# ML estimates for real and hypothetical materials (not simulated directly)

When CuCdBTe3 in Cm (at 300 K) is calculated with ML-r2SCAN+rVV10, the isotopically pure lattice thermal conductivity is 4 W/(m K). When GeHfIn2Te6 in P21 (absolute temperature 300 K) is calculated with ML-r2SCAN+rVV10, the isotopically pure lattice thermal conductivity is 0.8 W/(m K).